Estimated by a model fitted to DFT

| Compound | Symmetry | System | Functional | Result |
|---|---|---|---|---|
| SiC | P63mc | In migration by the interstitial mechanism, 4H, charge +1 | ML-estimated HSE06 | migration barrier 2.07 eV |
| C54 TiSi2 | - | Pt_Si-V_Si pair | surrogate r2SCAN | migration energy 1.45 eV |
| HfO2 | Pca21 | nearest-neighbour configuration of S substituting for O and interstitial Li | ML-estimated HSE06 | charge-conserving binding energy for S_O(+6) + Li_i(+1) → S_O–Li_i(+7) -0.8 eV |
| alpha-Al2O3 | - | Ta on Al's site next to Ti on Al's site | ML-estimated HSE06 | binding energy (Fermi level at the valence band's top) -0.78 eV |